Estimates, from a fitted model

The room-temperature ML-estimated volume per atom of Ag2K2Fe10O17 (C2/c) is 13.1 Å³.
The room-temperature ML-estimated atomic volume of Sr3CuN2O is 18.58 Å³.
- NiSO3: ML-estimated volume per atom ~ 11.0 Å^3
# ML-estimated average volume per atom of Nb11Fe2Se8 [Pnnm]: 18.42 Å³/atom